Surrogate-model predictions for known or invented materials (not simulated directly).

* AgZn3 [I4/mmm]: ML-r²SCAN, from the Fermi surface average Drude plasma frequency 9.01 eV
* Co(0001)/Ti-terminated orthorhombic perovskite-type CaTiO3(010): ML-r²SCAN+rVV10 with HSE06 band edges n-type Schottky barrier height 0.51 eV
* cubic MnSe [F-43m, No. 216], V_Se migration, ion charge: -2, path: the easiest: ML-r²SCAN on a learned potential's paths migration energy 1.26 eV
* KMnP [P4/nmm]: ML-r2SCAN (remark: without LO-TO splitting) maximum zone-center phonon frequency (no LO-TO splitting) 295 1/cm